# Machine-learning estimates for real and hypothetical materials

ML-r2SCAN predicts that Sc2PO (R-3m, No. 166) has a universal anisotropy factor A_U of 0.3.
ML-r2SCAN predicts that Ce3Sc2S7 (C2/m) has a universal anisotropy factor A_U of 0.4.
ML-r2SCAN gives Ti2ZrMgC (P4/mmm, No. 123) a universal anisotropy factor A_U of 0.14.
ML-r2SCAN+rVV10 predicts that Zr4Re2Sn2C3 (R-3) has a universal anisotropy factor A_U of 0.20.
ML-r2SCAN+rVV10 gives C12H10ZnN2O8 (P2/c, No. 13) a universal anisotropy factor A_U of 5.
ML-r2SCAN gives Rh2LaB2N (I4/mmm, No. 139) a universal anisotropy factor A_U of 0.5.
ML-r2SCAN gives Ru2TiSb (Pnma, No. 62) a universal anisotropy factor A_U of 0.16.
ML-r2SCAN+rVV10 predicts that ZnScInS3 (Cmcm) has a universal anisotropy factor A_U of 2.7.
ML-r2SCAN+rVV10 predicts that Fe3MnLa2Sb4 (P-4m2, No. 115) has a universal anisotropy factor A_U of 0.25.
ML-r2SCAN predicts that CoScAs (P-62m, No. 189) has a universal anisotropy factor A_U of 0.09.
ML-r2SCAN+U predicts that Sr6Rh3AlO14 (Amm2) has a universal anisotropy factor A_U of 0.13.
ML-r2SCAN predicts that CuTaNbTe4 (Pm) has a universal anisotropy factor A_U of 0.5.
ML-r2SCAN+rVV10 gives Rb2Ti3Te10Pt3 (P6/mmm) a universal anisotropy factor A_U of 3.
ML-r2SCAN predicts that ZnHf4C3 (P6_3/mmc, No. 194) has a universal anisotropy factor A_U of 0.15.
ML-r2SCAN+U gives CuFeCa2O6 (P6_3/mmc, No. 194) a universal anisotropy factor A_U of 1.1.
ML-r2SCAN gives La3PdCo8Fe4 (R-3m, No. 166) a universal anisotropy factor A_U of 2.4.
ML-r2SCAN gives CaMgP2O7 (P-1) a universal anisotropy factor A_U of 1.1.
ML-r2SCAN gives CdNi4Dy (F-43m, No. 216) a universal anisotropy factor A_U of 0.11.
ML-r2SCAN gives Zn2InAu2 (P6_3/mmc, No. 194) a universal anisotropy factor A_U of 0.9.
ML-r2SCAN predicts that Pt2Zn4Y3 (C2/m, No. 12) has a universal anisotropy factor A_U of 0.5.
ML-r2SCAN gives La32GeN31 (Pm-3m, No. 221) a universal anisotropy factor A_U of 0.04.
ML-r2SCAN gives Pd3Cr (Pm-3m, No. 221) a universal anisotropy factor A_U of 1.1.
ML-r2SCAN+rVV10 predicts that La8GeSe7 (Fm-3m, No. 225) has a universal anisotropy factor A_U of 2.3.
ML-r2SCAN gives Li2Se2O7 (P-1) a universal anisotropy factor A_U of 1.4.